Estimated by a model fitted to DFT

ML-predicted DFT-HSE06 run on hafnia (Pca21, no. 29), tantalum–phosphorus defect pair (Ta(Hf)–P(O)) finished: pairing energy (energy cost of separating the pair) for (P(O)-Ta(Hf))^+8 from P(O)^+7 + Ta(Hf)^+1 = -0.92 eV
estimated DFT-HSE06 run on 4H-silicon carbide (P63mc, no. 186), carbon–lanthanum defect pair (C(i)–La(C)) (remark: shallow levels aren't counted) finished: E_CBM - E(+3/+2) = 2.47 eV
ML-estimated DFT-HSE06 run on α-Al2O3 (R-3c), La on Al's site next to Mo on Al's site finished: pairing energy (energy cost of separating the pair) for (La(Al)-Mo(Al))^-1 from La(Al)^0 + Mo(Al)^-1 = 0.43 eV